Estimates for ideal, clean interfaces

Task: estimate the surrogate r2SCAN+rVV10 result for orthorhombic bismuth vanadate (010) on a cubic lithium chloride (100) substrate.
Answer: interface separation energy 0.66 J m-2

Q: What does surrogate r2SCAN+rVV10 give for hexagonal Mn5Ge3(10-10) on a cubic indium phosphide (110) substrate (remark: this method failed a lab check: work of separation)?
A: The interface separation energy is 1.39 J m-2.

Task: estimate the surrogate r2SCAN+rVV10 result for tetragonal lutetium orthovanadate (110) on a xenotime terbium phosphate (110) substrate.
Answer: interface separation energy 1.48 J m-2

Q: What does surrogate r2SCAN+rVV10 give for P63/mmc Zn(0001) on I4/mcm V5Si3(110)?
A: The interface separation energy is 2.9 J m-2.

Q: What does surrogate r2SCAN+rVV10 give for α2-Ti3Al(0001) on a hexagonal niobium disilicide (0001) substrate?
A: The interface separation energy is 4.73 J m-2.

Q: What does surrogate r2SCAN+rVV10 give for P42/mnm RuO2(100) on I4/mmm MoSi2(001)?
A: The interface separation energy is 3.02 J m-2.

Task: estimate the surrogate r2SCAN+rVV10 result for P63/mcm Zr5Al3C(10-10) on P63/mmc Tb(10-11).
Answer: interface separation energy 2.49 J m-2

Q: What does surrogate r2SCAN+rVV10 give for rhombohedral MgPSe3(0001) on a rhombohedral yttrium iodide (0001) substrate?
A: The interface separation energy is 0.18 J m-2.

Q: What does surrogate r2SCAN+rVV10 give for P63/mmc PtSb(10-11) on Pnma CaSnO3(010) (remark: this method failed a lab check: work of separation)?
A: The interface separation energy is 1.21 J m-2.

Task: estimate the surrogate r2SCAN+rVV10 result for orthorhombic Ru5Si3(100) on a rhombohedral NaHoS2(10-14) substrate (remark: this method failed a lab check: work of separation).
Answer: interface separation energy 1.5 J m-2

Q: What does surrogate r2SCAN+rVV10 give for C2/m Ni3Sn4(100) on P-3m1 SnS2(0001) (remark: this method failed a lab check: work of separation)?
A: The interface separation energy is 1.28 J m-2.

Q: What does surrogate r2SCAN+rVV10 give for bcc vanadium(110) on an orthorhombic thorium disulfide (100) substrate (remark: this method failed a lab check: work of separation)?
A: The interface separation energy is 2.43 J m-2.

Task: estimate the surrogate r2SCAN+rVV10 result for cubic yttrium dodecaboride (110) on a rhombohedral germanium telluride (11-20) substrate (remark: this method failed a lab check: work of separation).
Answer: interface separation energy 1.63 J m-2

Task: estimate the surrogate r2SCAN+rVV10 result for cubic Mo3Ge(100) on an orthorhombic platinum monogermanide (001) substrate.
Answer: interface separation energy 3.32 J m-2

Q: What does surrogate r2SCAN+rVV10 give for A15 trichromium silicide (100) on a tetragonal titanium hydride (112) substrate?
A: The interface separation energy is 3.99 J m-2.

Task: estimate the surrogate r2SCAN+rVV10 result for fcc copper(100) on a cubic rubidium oxide (110) substrate (remark: this method failed a lab check: work of separation).
Answer: interface separation energy 0.93 J m-2